Predictions of a model fitted to DFT for materials that may not exist.

Within ML-r2SCAN meta-GGA, amorphous zinc tungsten hafnium germanium oxide (Zn₀.₇₄W₀.₁₄Hf₀.₀₇Ge₀.₀₅O₁.₄) (remark: a learned potential made the glass) is found to have a static relative permittivity of 14.2. Cu₂GeSnSe₄ (#82) was studied in ML-HSE06+D3, where its predicted band gap equals 0.57 eV. Within ML-HSE06 with spin–orbit coupling, the Ga₀.₇₅In₀.₂₅N/Mg₀.₀₆₂₅Cd₀.₁₂₅Zn₀.₈₁₂₅O heterojunction, coherently strained to (0001)-oriented GaN (remark: this method failed a lab check) is found to have a valence band offset of In₀.₂₅Ga₀.₇₅N with respect to Mg₀.₀₆₂₅Cd₀.₁₂₅Zn₀.₈₁₂₅O of 0.15 eV. Within ML-r2SCAN meta-GGA, the (11-20) surface of Zr2Zn3Ga (R-3m) is found to have a surface energy per unit area of 1.72 J m⁻². Within ML-r²SCAN+rVV10, bilayer ZrNI (remark: this method failed a lab check) is found to have a work of separation of 0.261 J m⁻². Within ML-r²SCAN+rVV10, amorphous Si63Ga22S7Sr8 oxide (remark: a learned potential made the glass) is found to have a formation energy per atom of -2.74 eV/atom. Within ML-r2SCAN meta-GGA, Rb₃AlNb₂O₆ (#166) (temperature: 300) is found to have a r2SCAN-BTE orientationally averaged lattice thermal conductivity at 300 K in the isotopically pure limit of 10.8 W/mK. Within ML-HSE06 hybrid DFT, F replacing S in gallium sesquisulfide (#44) (remark: further charges may be stable) is found to have a (0/1+) CTL above the VBM of 1.59 eV. Within ML-r²SCAN+rVV10, Zn₁₂.₅Si₁₁.₃Ga₉.₄Sn₅.₉O₆₀.₉ glass (remark: a learned potential made the glass) is found to have a ρ of 4.57 g/cm^3. Within ML-GW (G0W0 from r²SCAN), Sr₅Ca₂ZrBi₂O₁₂ (#9) is found to have a predicted band gap of 3.90 eV. The (0 0 1) surface plane of LiGaH₃ (#14) was studied in ML-r²SCAN+rVV10, where its E_vac − E_VBM equals 5.93 eV. Within ML-r²SCAN+rVV10, bilayer TaOBr2 (remark: this method failed a lab check) is found to have a work of separation of 0.234 J m⁻². C₇H₉Cl₄Hg₂NO (#2) was studied in ML-r²SCAN, with HSE06's ε∞, where its static k value equals 5.71. barium fluoride (111) (Fm-3m) deposited on zinc sulfide (10-10) (P6₃mc) [4H polytype] was studied in ML-r²SCAN+rVV10 with HSE06 band edges, where its valence band offset of BaF₂ with respect to ZnS equals -3.64 eV. Within ML-r²SCAN+rVV10 with HSE06 band edges, zinc oxide (0001)B (P6₃mc) deposited on indium monoselenide (0001) (P6₃/mmc), coincidence cell 2 is found to have a valence band offset of ZnO with respect to InSe of -0.12 eV. germanium-antimony-sulfur glass (31 at.% Ge, 17 at.% Sb and 52 at.% S) was studied in ML-HSE06 hybrid DFT (remark: a learned potential made the glass), where its predicted bandgap energy with band tails omitted equals 2.06 eV.